Provenance: each value below was estimated by a machine-learned model emulating the named method, and none was calculated or measured. Some random noise has been added.

Question: For zinc on a host lattice site at the buried interface of ScIr-covered Si(111) (remark: an idealized interface), what is the interface segregation energy (referenced to the dopant inside the semiconductor, negative if the best interface site attracts it) in surrogate r2SCAN meta-GGA? Answer: -1.8 eV.
Here the segregation energy (negative when the best interface site is more stable than a site inside the semiconductor) for the molybdenum interstitial in the interfacial region of ZrGe (FeB type)/Si(111) (remark: an idealized interface) is given by surrogate r2SCAN meta-GGA as about -1.75 eV.
If you need the segregation energy (minimum dopant energy over interface sites minus its energy within the semiconductor) for an interstitial nickel atom sitting between the Ta film and the Si(110) surface (remark: an idealized interface), surrogate r2SCAN meta-GGA gives -1.94 eV.
According to surrogate r2SCAN meta-GGA, the energy of segregation (dopant at the optimal interface site minus dopant in the semiconductor) for boron on the Si sublattice at the interface that Si(111) forms with V3Ge (remark: an idealized interface) equals -0.97 eV.
The surrogate r2SCAN meta-GGA result for the dopant segregation energy of interstitial palladium at the Pb/Si(110) interface (remark: an idealized interface) is -1.6 eV.
Going by surrogate r2SCAN meta-GGA, the segregation energy (final minus initial energy as the dopant leaves the semiconductor interior for the best interface site) for the Yb3Si5 (AlB2 type with ordered vacancies)/SiGe(001) heterointerface hosting an extra sodium atom between lattice sites (remark: an idealized interface) should be 0.0 eV.
Based on surrogate r2SCAN meta-GGA, the minimum segregation energy (interface minus semiconductor interior, at the most favourable site) for an extra silver atom between lattice sites at the Si(111) face beneath a layer of Mo (remark: an idealized interface) is estimated at about -1.7 eV.
Evaluating the best-site segregation energy (interface minus semiconductor interior) for a substitutional nitrogen atom at the interface that Ge(111) forms with Hf5Si3 (remark: an idealized interface) with surrogate r2SCAN meta-GGA gives -4.9 eV.
The surrogate r2SCAN meta-GGA prediction for the interfacial segregation energy of one copper atom in an interstitial position where C49-TiSi2 meets SiGe(110) (remark: an idealized interface) is about -1.4 eV.
Result for an interface between Yb (fcc) and Si(111) containing a single boron interstitial (remark: an idealized interface), surrogate r2SCAN meta-GGA level, segregation energy: -3.94 eV.
In the surrogate r2SCAN meta-GGA description of a single oxygen interstitial sitting between the La film and the Si(110) surface (remark: an idealized interface), the solute segregation energy (energy with the dopant at its preferred interface site less that with it in the semiconductor) is about -2.7 eV.
Within surrogate r2SCAN meta-GGA, the segregation energy per atom (most stable interface position minus a position inside the semiconductor) for ZrSi2 on Si(110) with the Ru_i defect at the interface (remark: an idealized interface) comes to about -2.13 eV.
Applied to one lithium atom in an interstitial position at the Si(001) face beneath a layer of YSb (rock salt) (remark: an idealized interface), surrogate r2SCAN meta-GGA gives the best-site segregation energy (interface minus semiconductor interior) as -0.3 eV.
